At the ML-r2SCAN level, a (110) slab of calcium pyroantimonate (Ca$_2$Sb$_2$O$_7$) (space group C2/m, monoclinic) shows a tensile surface stress averaged over directions of 1.3 N/m.